Provenance: each value below was estimated by a machine-learned model emulating the named method, and none was calculated or measured. Some random noise has been added.

We report the surrogate DFT (r2SCAN) best-site segregation energy (interface minus semiconductor interior) for an interface between a-SiO₂ and Ge(100) containing substitutional Zn on the Ge site (remark: an idealized interface; a learned potential made the glass) as about -0.9 eV.
For reference, the surrogate r²SCAN+rVV10 work of separation after relaxation for the Ba(110)-on-bixbyite-structured Sc₂O₃(110) interface carrying F at a dose of 1.0e15 cm^-2 (remark: this method failed a lab check: a work of adhesion's change between two substrates) is 1.40 J/m2.
Evaluating the interfacial work of separation (both surfaces relaxed, impurity retained by the one that binds it more strongly) for Ir(001) on TiO2-ended cubic perovskite-structured BaTiO₃(001) with an amount of P equivalent to 0.44 ML between them (remark: not checked against measurements) with surrogate DFT (r2SCAN) gives 0.46 J/m2.
Modelling an adsorbed vanadium atom and Cu occupying one Te site in adjacent positions in the ML MoTe₂ lattice with surrogate hybrid DFT (HSE06), one finds that the complex binding energy (sum of the two neutral formation energies minus that of the neutral pair) is 0.54 eV.
Estimated binding energy of the complex for neutral pair from neutral constituents (energy released on pairing) for palladium on the silicon site neighboring platinum on the zirconium site in O<sub>4</sub>SiZr (I4<sub>1</sub>/amd) (surrogate hybrid DFT (HSE06)): about 1.2 eV.
Entry for one Cr atom in an interstitial position at the junction of Zr₅Ge₃ and Si(100) (remark: an idealized interface): surrogate DFT (r2SCAN) segregation energy = -2.7 eV.
The full dissociation energy (cost of separating the cluster into a vacancy and individual dopants, all neutral) obtained with surrogate hybrid DFT (HSE06) for a monovacancy with two Sb and one Ga substituted in its first shell in silicon (Si) is about 4.7 eV.
The surrogate hybrid DFT (HSE06) pair binding energy (energy cost of separating the pair) for neutral defects for Pd on Ge's site next to Zr on Ge's site in zinc-blende SiGe (F-43m, an ordered alloy) is about 0.41 eV.
The interfacial work of separation obtained with surrogate r²SCAN+rVV10 for TiN(001) deposited over a sheet density of 1.1e15 P atoms per cm² on Mo-ended A15-structured Mo₃Si(110) (remark: this method has passed no lab check, and failed one on pairs that react) is 0.97 J/m2.
Next is Al occupying one Te site next to the Sc adatom in ML MoTe₂, where surrogate hybrid DFT (HSE06) puts the pair stabilization energy (energy saved by combining two neutral defects into a neutral complex) at about 0.8 eV.
Next is FeB-structured TiSi(210) covered first with N impurities at 5.5e14 cm⁻² and then with Ca(111) (remark: not checked against measurements), where surrogate DFT (r2SCAN) puts the relaxed work of separation at 1.05 J/m2.
Result for a vacancy of As next to In on Ga's site in zinc-blende GaAs (F-43m), surrogate hybrid DFT (HSE06) level, E_bind for neutral defects (energy released on pairing): about 1.0 eV.
Using surrogate hybrid DFT (HSE06), we find that the binding energy E_b (neutral defects, positive if bound) for a beryllium–copper defect pair (Be(Ti)–Cu(Sr)) in antiferrodistortive strontium titanium trioxide is about 0.3 eV.
The surrogate DFT (r2SCAN) functional places the minimum segregation energy (interface minus semiconductor interior, at the most favourable site) for W (bcc) on Ge(111) with the Zn interstitial at the interface (remark: an idealized interface) at about -1.8 eV.
As for a defect pair of a manganese atom occupying a silicon lattice site and an interstitial fluorine atom in sinoite (disilicon dinitride oxide), the binding energy (positive if they attract) (between neutral defects) with surrogate hybrid DFT (HSE06) comes out at 2.5 eV.
Result for the (Ag_Si + Zrᵢ) complex in 3C-SiC, surrogate hybrid DFT (HSE06) level, E_b (neutral defects, positive = bound): 4.8 eV.
At the surrogate DFT (r2SCAN) level, the interfacial segregation energy (energy at the preferred interface site, taking the semiconductor interior as zero) for In occupying one Si site at the plane of contact between Zr and Si(111) (remark: an idealized interface) is -1.2 eV.
For a film of Bi(0001) on orthorhombic perovskite-structured LaScO₃(010) with 2.3 F atoms per square nanometre at the interface (remark: not checked against measurements), surrogate DFT (r2SCAN) gives the relaxed work of separation as 0.15 J/m2.
